Calculated results with some random noise added

A complex of a Cd atom occupying an In site and an extra, interstitial H atom in cubic InP (F-43m) was studied in approximate HSE06, where its stabilization energy of the pair in Cd_In(-1) + H_i(+1) → Cd_In–H_i(0) equals 0.73 eV.

Within approximate HSE06, the Ba-on-Hf substitution paired with the W_Hf substitutional defect at nearest-neighbour distance in monoclinic HfO2 (remark: the host may rearrange around Ba_Hf–W_Hf(+3); the host may rearrange around Ba_Hf(+1); a lower state of Ba_Hf(+1) may be missing) is found to have a fixed-charge binding energy for Ba_Hf(+1) + W_Hf(+2) → Ba_Hf–W_Hf(+3) of -0.62 eV.

Within approximate HSE06, interstitial hydrogen beside chlorine on the oxygen site in monoclinic ZrO2 (remark: the host may rearrange around Cl_O(+3)) is found to have an energy released by the reaction Cl_O(+3) + H_i(+1) → Cl_O–H_i(+4) of -0.67 eV.

Within approximate HSE06, the first-neighbour pair formed by a single Hf atom replacing Al and a vacant N site in w-AlN is found to have a charge-conserving binding energy for Hf_Al(0) + v_N(-1) → Hf_Al–v_N(-1) of 3.12 eV.

A vacancy left by a missing In atom paired with Si substituting for Ga at nearest-neighbour distance in crystalline InGaZnO4, with Ga and Zn ordered in rows was studied in approximate HSE06 (remark: Si_Ga–v_In(0) can rearrange into a lower defect; Si_Ga–v_In can rearrange into a lower defect; the host may rearrange around v_In(0)), where its binding energy (positive if they attract) (between neutral defects) equals 1.42 eV.

Within approximate HSE06, the nearest-neighbour configuration of F at a site normally held by O and the V_O defect in Hf0.5Zr0.5O2 in hafnia's polar orthorhombic form, with Hf and Zr in alternate (001) planes is found to have a fixed-charge binding energy for F_O(+1) + v_O(0) → F_O–v_O(+1) of -0.05 eV.

S on the As sublattice directly beside Be occupying one Ga site in zinc-blende GaAs was studied in approximate HSE06, where its binding energy with pair and constituents neutral equals 2.01 eV.

A Si_As substitution paired with a vacancy on the As site in zinc-blende BAs was studied in approximate HSE06 (remark: Si_As–v_As(0) can rearrange into a lower defect; v_As(0) can rearrange into a lower defect), where its binding energy in the neutral charge state equals 1.46 eV.